ML-r2SCAN predicts that a (011)-oriented surface of ordered Sc$_2$Mo$_{0.5}$W$_{0.5}$O$_6$ in #47 (from the bulk band edges) has an ionization energy of 7.4 eV. ML-HSE06 predicts that a (011)-oriented surface of barium gallate (BaGa$_2$O$_4$) in #14 (from the bulk band edges) has an ionization energy of 7.2 eV. ML-HSE06 predicts that a (101)-oriented surface of lead metatantalate (PbTa$_2$O$_6$) in #123 (from the bulk band edges) has an ionization energy of 7.0 eV. ML-r2SCAN gives a (110)-oriented surface of Mg$_4$B$_6$O$_{12}$Se in #217 (from the bulk band edges) an ionization energy of 7.4 eV.